Estimates from a network trained on simulations for possibly hypothetical materials (not simulated directly):

ML-r²SCAN predicts that ZnIn2Ga (R3m, No. 160) has a plasma frequency of 8.9 eV. ML-r²SCAN predicts that Sr2AuGe (P21/m, No. 11) has a plasma frequency of 2.5 eV. ML-r²SCAN predicts that CaPtGa (P-6m2, No. 187) has a plasma frequency of 5.9 eV. ML-r²SCAN predicts that ClY2Ru2 (Cmmm, No. 65) has a plasma frequency of 3.7 eV. ML-r²SCAN predicts that Sn2Zn3Al (C2/c, No. 15) has a plasma frequency of 7.1 eV. ML-r²SCAN gives Zr9Al4Co21Sn2 (R-3) a plasma frequency of 1.6 eV. ML-r²SCAN predicts that Mg2Pd5Zn5 (C2/m) has a plasma frequency of 6.2 eV. ML-r²SCAN gives Al2Co3Cu2Sn (I4/mmm, No. 139) a plasma frequency of 4.3 eV. ML-r²SCAN predicts that Ag2InGeSe4 (I-4, No. 82) has a plasma frequency of 1.8 eV. ML-r²SCAN gives Ba12Zn3Ga13Ru (Pm, No. 6) a plasma frequency of 1.5 eV. ML-r²SCAN gives Ba3Al2Sn4 (C2/m) a plasma frequency of 1.4 eV. ML-r²SCAN predicts that Mg6AuAl5 (Pmmm, No. 47) has a plasma frequency of 7.9 eV. ML-r²SCAN gives Tm2Mg12AlIn3Au8 (R3m, No. 160) a plasma frequency of 4.2 eV. ML-r²SCAN gives RhLi2Bi4 (C2/m, No. 12) a plasma frequency of 4.1 eV. ML-r²SCAN predicts that Nb5Ru4B (P-1, No. 2) has a plasma frequency of 2.7 eV. ML-r2SCAN, from the Fermi surface predicts that Ta3Ti5Si2Ru6Rh (P3m1) has a mean plasma frequency of 2.2 eV.